Surrogate-model predictions for real and hypothetical materials (not calculations)

When Ag3Pr2ScTe6 in C2/m is calculated with ML-r2SCAN with spin–orbit coupling (remark: 4f levels left out), the r2SCAN gap with the coupling is 0.72 eV. We ran ML-r2SCAN with spin–orbit coupling on GeO5Sm2 in P2_1/c (remark: 4f levels left out) and found that its r2SCAN gap with the coupling is 4.59 eV. When Cs2B12Br12 in R-3 is calculated with ML-r2SCAN with spin–orbit coupling, the r2SCAN gap with the coupling is 3.20 eV. When AsHS2 in Pnma is calculated with ML-r2SCAN with spin–orbit coupling, the r2SCAN gap with the coupling is 2.23 eV. We ran ML-r2SCAN with spin–orbit coupling on Au4Ba5O16Sr5 in P2_1/c and found that its r2SCAN gap with the coupling is 1.98 eV. We ran ML-r2SCAN with spin–orbit coupling on caesium permanganate (CsMnO4) in Pnma and found that its r2SCAN gap with the coupling is 2.31 eV. When BaMo2O7Ti in Pnma is calculated with ML-r2SCAN with spin–orbit coupling, the r2SCAN gap with the coupling is 0.71 eV. When AlLiS3Sr in Pnma is calculated with ML-r2SCAN with spin–orbit coupling, the r2SCAN gap with the coupling is 3.27 eV. We ran ML-r2SCAN with spin–orbit coupling on potassium hexafluorostannate(IV) (K2SnF6) in R3 and found that its r2SCAN gap with the coupling is 6.39 eV. When Tl2Ti6Ge2O(PO4)12 in R-3 is calculated with ML-r2SCAN with spin–orbit coupling, the r2SCAN gap with the coupling is 3.08 eV. We ran ML-r2SCAN with spin–orbit coupling on CaZnF4 in I4/mcm and found that its r2SCAN gap with the coupling is 5.50 eV. We ran ML-r2SCAN with spin–orbit coupling on CMoN3P3Rb2 in Pm and found that its r2SCAN gap with the coupling is 0.64 eV.